Machine-learning estimates, not calculations

Task: estimate the ML-HSE06 result for the B_Ga-Cr_i pair in hexagonal GaN.
Answer: binding energy (positive if they attract) (between neutral defects) 1.29 eV

Q: What does ML-estimated HSE06 give for substitutional Ag on the Sn sublattice next to P on the Sn site in rutile SnO2?
A: The energy gain upon Ag_Sn(0) + P_Sn(+1) → Ag_Sn–P_Sn(+1) is 0.92 eV.

Task: estimate the surrogate HSE06 result for an As atom occupying a Ga site next to F substituting for O in β-Ga2O3.
Answer: energy released by the reaction As_Ga(0) + F_O(+1) → As_Ga–F_O(+1) 0.45 eV

Task: estimate the surrogate HSE06 result for As on the O sublattice in the first coordination shell of the P_Hf substitutional defect in HfO2 [Pca21].
Answer: binding energy associated with As_O(-1) + P_Hf(-3) → As_O–P_Hf(-4) 0.73 eV

Q: What does ML-estimated HSE06 give for F replacing a C atom next to Sn at a C site in cubic diamond (C)?
A: The binding energy evaluated at the valence band's top is 2.98 eV.

Task: estimate the ML-HSE06 result for S on O's site next to a vacancy of O in wurtzite BeO [P63mc].
Answer: reaction energy gain for S_O(0) + v_O(-2) → S_O–v_O(-2) 1.22 eV

Task: estimate the surrogate HSE06 result for a complex of a vacancy left by a missing C atom and substitutional P on the Si site at nearest-neighbour separation in 4H-SiC.
Answer: binding energy for P_Si(+1) + v_C(0) → P_Si–v_C(+1) 1.15 eV

Q: What does ML-HSE06 give for the nearest-neighbour pair of the Si-on-In substitution and the Ti_Ga substitutional defect in CuAu-I ordered InGaAs2 (an ordered alloy)?
A: The binding energy for all-neutral constituents is -0.29 eV.

Q: What does ML-predicted HSE06 give for a nearest-neighbor pair of substitutional germanium on the zirconium sublattice and a Fe_Zr substitution in HfZrO4 [Pc] (an ordered alloy)?
A: The pair binding energy at total charge -1 is 0.13 eV.

Q: What does ML-HSE06 give for cadmium at a tin site next to nitrogen on the oxygen site in litharge-type SnO?
A: The binding energy, neutral complex from neutral partners is 0.34 eV.

Task: estimate the ML-predicted HSE06 result for B on Ga's site next to Lu on Ga's site in zinc-blende GaSb [F-43m].
Answer: binding energy with the Fermi level at the conduction band's bottom 0.14 eV

Q: What does surrogate HSE06 give for an extra Na atom between lattice sites in the first coordination shell of substitutional F on the O site in sinoite (Si2N2O)?
A: The Fermi-level-dependent binding energy at the conduction band's bottom is 0.01 eV.

Q: What does ML-HSE06 give for the As_In-V_Ga complex in InGaZnO4 [P2/m] (an ordered alloy)?
A: The binding energy for As_In(+2) + v_Ga(-3) → As_In–v_Ga(-1) is 2.11 eV.

Q: What does ML-HSE06 give for the first-neighbour pair formed by a single S atom replacing O and Hf on the Sr sublattice in tetragonal SrTiO3?
A: The pair binding energy (Hf_Sr(+2) + S_O(+6) → Hf_Sr–S_O(+8)) is 0.01 eV.

Task: estimate the ML-HSE06 result for the S_P-Si_P complex in ZB InP.
Answer: binding energy evaluated at the valence band's top 0.26 eV

Task: estimate the ML-estimated HSE06 result for K on the Si sublattice and a single Fe atom replacing Si on neighbouring sites in α-quartz SiO2.
Answer: pair binding energy at total charge 0 1.72 eV

Task: estimate the ML-HSE06 result for a complex of substitutional Mg on the In sublattice and a K interstitial in c-In2O3.
Answer: binding energy (positive if they attract) (Mg_In(0) + K_i(+1) → Mg_In–K_i(+1)) 0.34 eV

Q: What does estimated HSE06 give for F on O's site next to interstitial Be in hexagonal La2O3?
A: The pair binding energy for a Fermi level at mid-gap is -0.27 eV.

Task: estimate the ML-estimated HSE06 result for one Li atom in an interstitial position next to the Al vacancy in α-Al2O3.
Answer: neutral binding energy 8.81 eV

Q: What does surrogate HSE06 give for P on Ge's site next to interstitial vanadium (V, which isn't a vacancy) in diamond-cubic Ge [Fd-3m]?
A: The binding energy (positive if they attract) (between neutral defects) is 0.45 eV.

Task: estimate the ML-predicted hybrid DFT (HSE06) result for the complex formed by O substituting for As and interstitial vanadium in zincblende gallium monoarsenide.
Answer: Eb (EF = Ev + Eg/2, positive means attraction) 0.68 eV

Q: What does ML-predicted HSE06 give for Cu on Ga's site next to In on Ga's site in zinc-blende GaP?
A: The E_B (neutral) is 0.07 eV.

Q: What does ML-estimated HSE06 give for Ag at an Al site next to Y in place of one Al atom in wurtzite AlN [P63mc]?
A: The binding energy (positive if they attract) (Ag_Al(0) + Y_Al(0) → Ag_Al–Y_Al(0)) is 0.21 eV.

Task: estimate the ML-HSE06 result for a Pd atom occupying a Si site beside substitutional As on the Si sublattice in silicon.
Answer: binding energy (positive if they attract) (As_Si(+1) + Pd_Si(-1) + e⁻ → As_Si–Pd_Si(-1)) 0.89 eV